Q: What does ML-r2SCAN, quasi-harmonic to first order give for Er8Ta21V3N48 (Pmm2)?
A: The mean linear thermal expansion at 300 K by r2SCAN is 6 10⁻⁶/K.